Calculated results with some random noise added

## monoclinic HfO2, complex of a Mg_Hf substitution and a missing O atom
approximate HSE06 results
transition level above valence band (0/-1): 4.42 eV